ML-DFT-r2SCAN gives Sr2BiNbO6 (P4mm, No. 99) (at a temperature of 300 K) an isotopically pure lattice thermal conductivity of 2.2 W/(m K).

ML-DFT-r2SCAN predicts that Ba8Sr2Ag23Pt2 (R-3m, No. 166) has a plasma frequency of 2.7 eV.

ML-DFT-HSE06 gives the (001) surface of C22H18Br2N2O8 (C2/m) (from the bulk band edges) an ionization energy of 6.2 eV.

ML-r²SCAN+rVV10 with HSE06 band edges predicts that the monoclinic MoO2(10-1)/Ba2NF(0001) contact (remark: this method failed a lab check) has an electron barrier of 1.5 eV.

ML-r²SCAN+rVV10 gives amorphous Si0.81Al0.19O1.659N0.164 (remark: a learned potential made the glass) a density of 2.4 g/cm³.

ML-HSE06 with spin–orbit coupling predicts that the In0.4375Ga0.5625As0.9375Sb0.0625/Ga0.0625In0.9375P heterojunction, strained to InP (110) (remark: this method failed a lab check) has a hole barrier from the first layer into the second of 0.5 eV.

ML-r²SCAN with HSE06 band edges predicts that the Ge(001)/TaIr interface (remark: this method failed a lab check) has an electron barrier of 0.5 eV.

ML-r²SCAN+rVV10 with HSE06 band edges gives P63/mmc YCuO2(10-10) on I-42d CuAlS2(101) a valence offset (film less substrate) of -0.8 eV.

ML-DFT-r2SCAN predicts that CoTeAs (P21/c, No. 14) has a predicted band gap of 0.0 eV.

ML-r²SCAN+rVV10 gives YB12(111) on top of tetragonal BaTiO3(100) (remark: this method failed a lab check) a work of separation of 2.3 J/m².

ML-DFT-r2SCAN predicts that Mg12ZnCd3Te2Se4S10 (P-4m2, No. 115) has a predicted band gap of 2.0 eV.

ML-HSE06 with spin–orbit coupling gives the Sn0.09375Ge0.90625/Zn0.25Cd0.625Mg0.125S heterojunction, strained to Si0.25Ge0.75 (001) (remark: this method failed a lab check) an electron barrier from the first layer into the second of -0.2 eV.

ML-HSE06 with spin–orbit coupling gives In0.6875Ga0.3125As0.6875P0.3125/AlAs0.3125Sb0.6875 on InP(001) (remark: this method failed a lab check) a hole barrier from the first layer into the second of -0.3 eV.

ML-r²SCAN+rVV10 with HSE06 band edges predicts that Th replacing Hg in HgCd2Te2Se (Cmc21, No. 36) (remark: further charges may be stable) has a transition level above valence band (0/-1) of 1.3 eV.

ML-DFT-HSE06 predicts that Ti2ON (P4/mmm, No. 123) has a predicted band gap of 0.0 eV.

ML-r²SCAN+rVV10 gives the (0001) face of NiGa2S4 (P-3m1, No. 164) an ionization energy of 4.9 eV.